Surrogate-model predictions

1. Si (silicon) (Fd-3m), Ba<sub>i</sub> diffusion, diamond-cubic, 2+ charge state: estimated r²SCAN migration barrier 1.29 eV
2. ZrO<sub>2</sub> (zirconia) (P4<sub>2</sub>/nmc), Mn<sub>i</sub> diffusion, tetragonal, 2+ charge state: ML-estimated r²SCAN migration barrier 2.15 eV
3. HfO2 (Pca21), Ti migration by the interstitial mechanism, polar orthorhombic, charge +3: surrogate HSE06 migration barrier 2.94 eV
4. SiC (silicon carbide) (F-43m), Ca<sub>i</sub> diffusion, 3C, 2+ charge state: ML-predicted r²SCAN migration barrier 2.25 eV